Estimates, from a fitted model

For each compound: ML-estimated Poissons ratio; ML-estimated volume per atom [Å³]; ML-estimated melting point [K]
WN₀.₀₅₀₃C₀.₉₅₆₆ (#187), 0.20, 10.3, 3241
HZr₀.₆₀₂Hf₀.₂₅₈N₀.₁, 0.27, 11.4, 1596
AlBP₂, 0.22, 15.7, 1988
Ti₄InSe₈, 0.26, 22, 1446
Cu₆Si₅, 0.29, 13.6, 957
AlCu(CN)₄, 0.45, 18.7, 750
La₂.₄₄Ho₀.₅₆NbO₇ (#63), 0.26, 14.4, 2270
Pr₂CuB₆, 0.19, 11.8, 2241
Cu₇Te₃.₉₅Se₀.₀₅, 0.35, 19.3, 1194
Tm₂Ni₂O₅, 0.30, 11.2, 2136
Na₅Ga₂SnP₅, 0.27, 23, 1016
NiSb₃ (#204), 0.29, 23, 950
MoF₄, 0.24, 12.9, 663
Sn₂CS (#194), 0.30, 20, 931
Li3AlC2, 0.21, 11.3, 1248
Zn₀.₉₈Cu₀.₀₂WO₄ (#13), 0.34, 11.0, 1509